These calculated values have been blurred a little, so none is exact

monoclinic HfO2, La–Y complex (LaHf–YHf) by approximate HSE06 (remark: the host may rearrange around La_Hf–Y_Hf(+1); a lower state of La_Hf–Y_Hf(+1) may be missing; the host may rearrange around La_Hf–Y_Hf(0)) => (+1/0) defect level above the top of the valence band 0.84 eV
fluorite-type CoSi2 in Fm-3m, O(i) diffusion by approximate r2SCAN => three-dimensional migration energy 1.29 eV
beta-Si3N4 in P63/m, H–O complex (H(i)–O(i)) by approximate HSE06 (remark: the host may rearrange around H_i–O_i(-1)) => (+1/−1) defect level above the top of the valence band 0.89 eV
zinc blende SiC, B at the C position (BC) by approximate HSE06 => (0/−1) defect level above the top of the valence band 0.45 eV
zinc blende InP, Cd–P complex (CdIn–PIn) by approximate HSE06 => pair binding energy (energy cost of separating the pair) for (Cd(In)-P(In)) (q = 0) from Cd(In) (q = -1) + P(In) (q = +1) 0.01 eV
Ge-I, Bi–vacancy complex (BiGe–VGe) by approximate HSE06 => pair binding energy (energy cost of separating the pair) for (Bi(Ge)-v(Ge)) (q = -1) from Bi(Ge) (q = +1) + v(Ge) (q = -2) 1.56 eV
alpha-Al2O3 in R-3c, Hf–N complex (HfAl–NO) by approximate HSE06 => pair binding energy (energy cost of separating the pair) for (Hf(Al)-N(O)) (q = +2) from Hf(Al) (q = +1) + N(O) (q = +1) -0.75 eV
tetragonal SrTiO3 in I4/mcm, La–vacancy complex (LaSr–VO) by approximate HSE06 (remark: sensitive to the host's soft mode; the perfect host can distort, which the reference lacks) => pair binding energy (energy cost of separating the pair) for neutral defects -0.5 eV
rhombohedral LaAlO3 in R-3c, F–Si complex (FO–SiAl) by approximate HSE06 => pair binding energy (energy cost of separating the pair) for (F(O)-Si(Al)) (q = +2) from F(O) (q = +1) + Si(Al) (q = +1) -0.25 eV
bixbyite In2O3, Sn–vacancy complex (SnIn–VO) by approximate HSE06 => pair binding energy (energy cost of separating the pair) for Fermi level at the host's own trapped hole's level -1.04 eV
cubic ZnS, Ag–vacancy complex (AgZn–VZn) by approximate HSE06 (remark: Ag_Zn–v_Zn can rearrange into a lower defect) => (−1/−2) defect level above the top of the valence band 1.59 eV
A-type La2O3, Sr–Sr complex (SrLa–SrLa) by approximate HSE06 (remark: the host may rearrange around Sr_La–Sr_La(0)) => pair binding energy (energy cost of separating the pair) for neutral defects 1.21 eV
alpha-quartz GeO2, N–Y complex (NO–YGe) by approximate HSE06 (remark: N_O–Y_Ge can rearrange into a lower defect; the host may rearrange around N_O–Y_Ge(+1)) => (+1/0) defect level above the top of the valence band 2.94 eV
cubic GaAs, N–Sn complex (NAs–SnGa) by approximate HSE06 => pair binding energy (energy cost of separating the pair) for (N(As)-Sn(Ga)) (q = -1) from N(As) (q = 0) + Sn(Ga) (q = +1) + 2 e⁻ 0.56 eV
zinc blende GaSb in F-43m, La(i) diffusion, charge state +3 by approximate r2SCAN => three-dimensional migration energy 1.72 eV
cubic C in Fd-3m, Ge–vacancy complex (GeC–VC) by approximate HSE06 => pair binding energy (energy cost of separating the pair) for (Ge(C)-v(C)) (q = +1) from Ge(C) (q = 0) + v(C) (q = +1) 5.56 eV